ML estimates for real and hypothetical materials

We ran ML-r²SCAN with HSE06 band edges on tin replacing bismuth (Sn_Bi) in monoclinic BIT in #7 (under the most favorable growth conditions for the defect) (remark: further charges may be stable) and found that its formation energy with Fermi level in mid gap is 1.17 eV.